Approximate values from a learned model for materials that may not exist (not first-principles results)

Q: What does ML-DFT (r2SCAN) give for Ba2OsWO6 (R32)?
A: The bulk modulus is 160 GPa.

Task: estimate the ML-DFT (r2SCAN) result for Al1 Ga1 Pd1 Pt1 (P6_3/mmc, No. 194).
Answer: bulk modulus 165 GPa

Task: estimate the ML-r2SCAN+U result for Mn2 O11 Rh4 (C222_1, No. 20).
Answer: bulk modulus 206 GPa

Q: What does ML-DFT (r2SCAN) give for BaPdAgAl (R3m)?
A: The bulk modulus is 51.4 GPa.

Q: What does ML-DFT (r2SCAN) give for Zr3Co2Cu (P4/mmm)?
A: The bulk modulus is 129 GPa.

Task: estimate the ML-DFT (r2SCAN) result for Pt2 Sn1 Sr2 (Fdd2, No. 43).
Answer: bulk modulus 68 GPa

Q: What does ML-DFT (r2SCAN) give for Ba1 Mg1 Sn1 Te3 (P2_1/m, No. 11)?
A: The bulk modulus is 25.0 GPa.

Q: What does ML-r2SCAN+U give for iseite (Mn2Mo3O8)?
A: The bulk modulus is 165 GPa.

Task: estimate the ML-DFT (r2SCAN) result for BiTa2PtO8 (Cmmm).
Answer: bulk modulus 198 GPa

Q: What does ML-DFT (r2SCAN) give for Mg16SeS15 (I-43m)?
A: The bulk modulus is 59 GPa.

Task: estimate the ML-r2SCAN+U result for In1 Li1 Mo3 O8 (P3m1, No. 156).
Answer: bulk modulus 178 GPa

Q: What does ML-DFT (r2SCAN) give for F6 Tl1 U1 (Cm, No. 8)?
A: The bulk modulus is 24.6 GPa.

Q: What does ML-DFT (r2SCAN) give for Hf4Zr2MnCu2S5 (Cmc21)?
A: The bulk modulus is 135 GPa.

Q: What does ML-DFT (r2SCAN) give for RbNaCdO2 (C2/c)?
A: The bulk modulus is 47.0 GPa.

Task: estimate the ML-r2SCAN+U result for Na1 O10 Sb3 W1 (P4_2nm, No. 102).
Answer: bulk modulus 181 GPa

Q: What does ML-DFT (r2SCAN) give for F1 K1 O3 W1 (P2_1/m, No. 11)?
A: The bulk modulus is 37.7 GPa.